Cu3Co(AsO4)4 (space group Pm) / ML-HSE06 / predicted energy band gap 1.26 eV
Cu (space group Fm-3m), dilute P solute / ML-r²SCAN / ΔH_sol (elemental solute reference) 0.19 eV